Estimates, from a fitted model

# ML-estimated a-axis lattice constant [Angstrom]; ML-estimated volume per atom [Å^3]; ML-estimated bulk modulus [GPa]
hexagonal lead cadmium iodide (Pb₀.₉₄Cd₀.₀₆I₂) (P6₃mc): 4.922 41 15.4
RbB9H5CI5 (P4/nmm): 10.39 19.8 14.7
hexagonal Ti₅PdBi₃ intermetallic (P6₃/mcm): 10.06 19.9 97
cubic zinc copper phosphide (Zn₃Cu₂P₁₀) (F-43m): 6.84 17.7 82
cubic La₀.₂Pr₀.₂Nd₀.₂Sm₀.₂Tb₀.₂B₄.₅P₁.₅ (Pm-3m): 7.23 11.7 144
hexagonal calcium iron oxide (CaFe₄O₇) (P6₃/m): 6.66 11.5 154
K6NiS4 (P63mc): 9.44 29 23.7
Na2PdH4 (I4/mmm): 5.288 13.3 19.5